Surrogate-model predictions

1. Pna2_1 ZnSiN2(120)/Pnma Li3PO4(100): surrogate r²SCAN+rVV10 work of separation 1.99 J/m²
2. P4/mmm TiAlN2(001) [rock salt (100)]/F-43m ThNiSn(110): surrogate r²SCAN+rVV10 (remark: this method failed a lab check: work of separation) work of separation 1.8 J/m²
3. I4/mmm TiAl3(101)/Cmcm FeAl6(111): surrogate r²SCAN+rVV10 work of separation 2.93 J/m²
4. P63/mmc Ti2AlN(10-10) on I4/mcm TiSb2(101): surrogate r²SCAN+rVV10 work of separation 1.7 J/m²
5. I4/mmm TiH2(101)/P4/nmm CuMnAs(100): surrogate r²SCAN+rVV10 work of separation 1.81 J/m²
6. R-3m HgIn(10-14)/Fm-3m CrN(100): surrogate r²SCAN+rVV10 (remark: this method failed a lab check: work of separation) work of separation 0.94 J/m²
7. Fm-3m YB12(110)/Pm-3m MgPd(110): surrogate r²SCAN+rVV10 work of separation 2.89 J/m²
8. Fm-3m TaC(100)/F-43m NiMnSb(100): surrogate r²SCAN+rVV10 work of separation 2.36 J/m²
9. P6_3/mcm Zr5Al3C(0001)/Pnma PtSi(101): surrogate r²SCAN+rVV10 work of separation 3.53 J/m²
10. Pmmn Cu3Ge(001) on Im-3m Fe(111): surrogate r²SCAN+rVV10 work of separation 3.35 J/m²
11. Pn-3m Ag2O(110) on R-3c Al2O3(01-12): surrogate r²SCAN+rVV10 work of separation 1.44 J/m²
12. Ni(111)/NaTaO3(010): surrogate r²SCAN+rVV10 (remark: this method failed a lab check: a work of adhesion's change between two substrates) work of separation 0.8 J/m²
13. P2_1/c HfO2(10-1)/R-3m KErTe2(10-11): surrogate r²SCAN+rVV10 work of separation 0.92 J/m²
14. Li(110)/TaN-terminated tungsten carbide-type TaN(10−11): surrogate r²SCAN+rVV10 (remark: this method has passed no lab check, and failed one on pairs that react) work of separation 2.34 J/m²
15. Fd-3m SrPd2(100)/P4/nmm HfSiS(001): surrogate r²SCAN+rVV10 work of separation 1.37 J/m²
16. Cmc21 K2S3(110) on R-3m RbSmS2(0001): surrogate r²SCAN+rVV10 work of separation 0.48 J/m²
17. Fm-3m ThGe(100)/Pm-3m SrMg(100): surrogate r²SCAN+rVV10 work of separation 1.56 J/m²
18. P2_13 CoSi(110)/P4/mbm Mo3B2(100): surrogate r²SCAN+rVV10 work of separation 4.89 J/m²
19. RuAl(110)/BaO(001): surrogate r²SCAN+rVV10 (remark: this method failed a lab check: a work of adhesion's change between two substrates) work of separation 0.92 J/m²
20. Fm-3m ScAs(100)/Pbam Ru5Si3(100): surrogate r²SCAN+rVV10 work of separation 2.68 J/m²
21. I41/amd ScVO4(100) on I4/mmm Pr2O2Te(101): surrogate r²SCAN+rVV10 work of separation 0.76 J/m²
22. C2/m Ga2O3(100)/Fm-3m PbS(100): surrogate r²SCAN+rVV10 work of separation 0.52 J/m²
23. P63/mmc AuSn(10-11) on F-43m NiMnSb(100): surrogate r²SCAN+rVV10 work of separation 2.38 J/m²
24. Fm-3m LiCl(100)/F-43m TiCoSb(100): surrogate r²SCAN+rVV10 work of separation 0.55 J/m²
25. Be(0001) on Ta-ended TaN(0001) (tungsten carbide structure): surrogate r²SCAN+rVV10 (remark: this method has passed no lab check, and failed one on pairs that react) work of separation 5 J/m²
26. P6_3/mmc Nd(0001)/P6_3mc ZnO(0001)A: surrogate r²SCAN+rVV10 (remark: this method failed a lab check: work of separation) work of separation 3.6 J/m²
27. P-3m1 ZrS2(0001) on P21/c PrCuS2(001): surrogate r²SCAN+rVV10 work of separation 0.37 J/m²
28. Ce(001)/NiGe(011): surrogate r²SCAN+rVV10 (remark: this method has passed no lab check, and failed one on pairs that react) work of separation 3.15 J/m²
29. Ama2 Sr2SnS4(010)/Fm-3m Cs2ZrCl6(110): surrogate r²SCAN+rVV10 work of separation 0.26 J/m²
30. Pnma Ru4Si3(010)/Pmmn Cu3Al(001): surrogate r²SCAN+rVV10 work of separation 3.23 J/m²
31. P-6m2 WC(11-20)/Pm-3m LaPd3(111): surrogate r²SCAN+rVV10 work of separation 3.57 J/m²
32. P6_3/mmc Ti(0001)/Fd-3m Bi2Ru2O7(111): surrogate r²SCAN+rVV10 work of separation 6.38 J/m²